Values estimated by a neural network for known or invented materials (not calculations)

ML-HSE run on triclinic C10H12I2CuN4O2 (space group #2) finished: predicted bandgap = 2.67 eV
ML-r²SCAN run on bcc tantalum, Zr in dilute solid solution finished: solution energy relative to the elemental solute = 0.67 eV
ML-r²SCAN run on Si (100)/RhO2 interface, with segregated In finished: interfacial energy per unit area (γ_int) = -5.02 J/m²
ML-r²SCAN run on a-HfSiO4–AlMo interface (remark: a learned potential made the glass; this method failed a lab check) finished: EWF = 3.98 eV